# Properties predicted by machine learning for real and hypothetical materials (not calculations)

With ML-r2SCAN+rVV10, we obtain for BaPt2SiTe4 (I222, #23) an elastic modulus c44 of 14.4 GPa.
Calculations on Mg3TiCo2Au6 (Cmmm) with ML-DFT-r2SCAN yield an absorptive part of the interband relative permittivity at 2 eV of 22.3.
With ML-r2SCAN+U+rVV10, we obtain for MnBr2 (P-3m1) (at 300 K) a phonon thermal conductivity of 2.88 W/(m K).
With ML-DFT-r2SCAN, we obtain for NbMn2 (P3m1) a cell volume per atom of 14.5 Å³ per atom.
With ML-r2SCAN+rVV10 shifted to the HSE06 gap, we obtain for K2ScGa2P5S18 (C2, #5) a n (E ∥ c, λ = 589 nm) of 2.27.
Calculations on Fm-3m Al(100) on Pcca BiGaO3(100) with ML-r2SCAN+rVV10 yield a potential step due to the interface dipole of 0.74 eV.
Calculations on Au6SnBi (P-6m2, #187) with ML-DFT-r2SCAN yield a 400–700 nm absorption cross section per volume of a sphere in water in the small-particle limit of 15.1 μm²/μm³.
With ML-r2SCAN+rVV10, we obtain for MnGeH4N4 (P21/c, #14) an electron DOS effective mass of 0.63 m₀.